Output of a DFT surrogate (not calculations)

## amorphous H49B16N21C14 at 2.335 g/cm³
ML-r²SCAN+rVV10 results
remark: a learned potential made the glass
elastic modulus: 251 GPa